Estimates from a network trained on simulations for possibly hypothetical materials

| Formula | Theory | Remark | Result |
|---|---|---|---|
| indium phosphide/SiGe (Ge content 68.75%) on InP(001) | ML-HSE06 + spin-orbit coupling | this method failed a lab check | ΔE_c (Si0.3125Ge0.6875 relative to InP) -0.16 eV |
| InAlP (In content 93.75%)/In0.5Al0.375Ga0.125As on InP(001) | ML-HSE06 + spin-orbit coupling | this method failed a lab check | ΔE_c (In0.5Al0.375Ga0.125As relative to In0.9375Al0.0625P) -0.02 eV |